Rough figures, taken from calculations and perturbed at random.

Within the approximate r²SCAN approximation, the metastable double acceptor level (-/2-) above Ev for the complex formed by a vacancy on the O sublattice and La incorporated on the Hf sublattice in ferroelectric orthorhombic hafnium(IV) oxide takes the value 4.3 eV.
Question: For P_Ge or P_Si at the Ge/Si(110) interface (1.59·10¹⁴ at./cm²), what is the segregation energy from bulk Si in approximate r²SCAN? Answer: about -0.06 eV.
For the Rh Σ11(113) grain boundary with B substituted at the tight site, the approximate r²SCAN (Ansatz, on a learned potential's structure, mesh ang: 32) segregation energy normalized by the number of defects is about -0.07 eV.
The approximate r²SCAN+rVV10 data give the interface separation energy for cubic Fe(110)/hexagonal WS2(0001) (remark: this method failed a lab check: work of separation) as about 1.4 J m-2.
For the segregation energy normalized by the number of defects of Mo Σ7(123) GB + S_i (site 1) + C_i (site 3) + S_Mo (tight site), approximate r²SCAN yields about -2.35 eV.
The approximate r²SCAN value of the energy change on moving the impurity from the main interface site to the Si site in the second atomic layer of Si0.75Ge0.25 for Be in place of Ge or Si at the interface of Si0.75Ge0.25 on Si(001) (1.69×10¹⁴ per cm²) (remark: the alloy is an ordered stand-in) is about 0.02 eV.
The approximate r²SCAN data give the upper limit on E_mig for 3D diffusion for Ta-vacancy-assisted migration of Ta-site Ge in tantalum(III) nitride (P-6m2, #187, WC-type) as about 4.24 eV.
